{"compound": "CaMg₇Ni₁₆O₃₂", "space_group": "I4̄2m, No. 121", "method": "ML-r²SCAN+U", "predicted bandgap [eV]": 0.16}
{"compound": "(131) Al₃Fe₂Mn surface", "space_group": "Cmmm, No. 65", "method": "ML-r2SCAN", "r²SCAN adsorption energy of S [eV]": -1.94}